Approximate values: calculated results with some random noise added.

Q: What is the approximate r²SCAN ΔEm for 3D migration for tantalum diffusing interstitially in bixbyite yttrium oxide (#206, q=+5) (remark: r2SCAN's barrier changed by -0.42 eV from the smaller supercell to the larger, so it may not be converged in the cell's size; In r2SCAN a form with the displaced host atom further from the guest, or the host further rearranged, lies up to 0.8 eV below the lowest compact form)? A: 1.99 eV.
Modelling vacancy-assisted diffusion of substitutional sulfur on oxygen sites in bixbyite yttrium oxide (#206, q=+2) with approximate r²SCAN, one finds that the ΔEm for 3D migration is about 2.8 eV.
For the ΔEm for 3D migration for vacancy-assisted diffusion of substitutional chromium on titanium sites in rocksalt titanium carbide (#225) (remark: The search reached its limit of time before it had tried every likely hop, so a lower path is likelier than usual; The C atoms round a vacancy of Ti can bond to each other in many ways, of which a search meets only some), the approximate r²SCAN value is 6.7 eV.
The approximate r²SCAN barrier to migration in the [1 0 0] direction for boron diffusing interstitially in ordered ferroelectric HZO (#7, q=+3) is 0.5 eV.
The approximate HSE value of the barrier to migration in the [0 0 1] direction for sodium diffusing interstitially in orthorhombic disilicon dinitride oxide (#36, q=+1) is 0.28 eV.
What does approximate r²SCAN give for the ΔEm for 3D migration of cobalt diffusing interstitially in zincblende boron arsenide (#216, q=0, unpaired electrons: 1)? about 1.38 eV.
Entry for lanthanum diffusing interstitially in bulk 2H-molybdenum disulfide (#194, q=+3) (remark: r2SCAN's barrier changed by -0.38 eV from the smaller supercell to the larger, so it may not be converged in the cell's size): approximate r²SCAN migration barrier in the (0 0 1) plane = 1.5 eV.
